Estimated by a model fitted to DFT

crystal & symmetry & system & functional & migration barrier [eV] \\
\hline
bixbyite scandium oxide & Ia-3, #206 & Te hopping between interstitial positions, q=-2 & surrogate r2SCAN & 1.67 \\